ML estimates for possibly hypothetical materials.

1. KBaBi in P6<sub>3</sub>/mmc, no. 194, (11-24) surface, from the bulk band edges: ML-r2SCAN+rVV10 ionization energy 2.81 eV
2. Sr<sub>3</sub>Fe<sub>2</sub>O<sub>5</sub> in Immm, no. 71, (001) surface, from the bulk band edges: ML-r²SCAN ionization energy 2.60 eV
3. SbZr<sub>2</sub>O<sub>6</sub> in C2/c, no. 15, (11-1) surface, from the bulk band edges: ML-r²SCAN ionization energy 6.09 eV
4. KF3 in Fm-3m, (100) surface, from the bulk band edges: ML-r²SCAN ionization energy 8.30 eV
5. BaCoGe<sub>6</sub>Te<sub>12</sub> in P2<sub>1</sub>, no. 4, (001) surface, from the bulk band edges: ML-HSE06 ionization energy 5.16 eV
6. Cu<sub>2</sub>WO<sub>5</sub> in C2/m, no. 12, (010) surface, from the bulk band edges: ML-r2SCAN+U ionization energy 6.91 eV
7. Mg<sub>2</sub>MnMoO<sub>6</sub> in P2<sub>1</sub>/c, no. 14, (100) surface, from the bulk band edges: ML-HSE06 ionization energy 5.46 eV
8. CaSnSO<sub>6</sub> in I4<sub>1</sub>/a, no. 88, (130) surface, from the bulk band edges: ML-r²SCAN ionization energy 7.73 eV